ML-r2SCAN+rVV10 gives B2 PrHg(100) with a hexagonal Ba<sub>4</sub>Ta<sub>2</sub>O<sub>9</sub>(0001) overlayer (remark: this method failed a lab check) a W<sub>sep</sub> of 1.18 J/m^2.
ML-r2SCAN+rVV10 gives orthorhombic NiSi(001) with a trirutile MgSb<sub>2</sub>O<sub>6</sub>(100) overlayer (remark: this method failed a lab check) a W<sub>sep</sub> of 2.72 J/m^2.